Machine-learning estimates for materials that may not exist (not calculations).

Formula; Symmetry; Theory; Remark; Result
CdSe(0001)/LaCu2 interface; -; ML-r2SCAN with HSE06 band edges; this method failed a lab check; n-type barrier height -0.6 eV
Pnma Ni3B(010) on F-43m AlSb(111)B, fit 3; -; ML-r2SCAN+rVV10; this method failed a lab check; W_sep 3.5 J/m2
In(101) bonded to Ti-terminated CaTiO3(010); -; ML-r2SCAN+rVV10 with HSE06 band edges; -; n-type barrier height 0.3 eV
SrNdAlGeO6; I-4; ML-r2SCAN; -; formation energy per atom -3.0 eV atom⁻¹
Pd6Sn2Ge; P-6; ML-r2SCAN; -; compression modulus 149 GPa
GaSe monolayer supported on RhTe2; -; ML-r2SCAN+rVV10 with HSE06 band edges; this method failed a lab check; n-type barrier height 1.5 eV
orthorhombic RuB2(100)/Al2O2Te(0001) [P-3m1] interface; -; ML-r2SCAN+rVV10 with HSE06 band edges; this method failed a lab check; n-type barrier height 0.7 eV
GaSiTe glass (atomic ratio Ga:Si:Te = 6:7:87); -; ML-HSE06; a learned potential made the glass; estimated gap without tail states 1.2 eV